The ML-estimated modulus of compression of Ru0.01Os0.99 lies near 430 GPa.